Compound & Space group & Functional & Unscreened plasma frequency [eV] \\
\hline
ZnAg & R-3m & ML-r2SCAN meta-GGA & 8.75 \\
FeGe2 & C2/m & ML-r2SCAN meta-GGA & 2.77 \\
orthorhombic Zn$_2$RuZr & Pmmn & ML-r2SCAN meta-GGA & 3.81 \\
tetragonal Y$_5$CTe$_4$ & I4 & ML-r²SCAN+rVV10 & 3.26 \\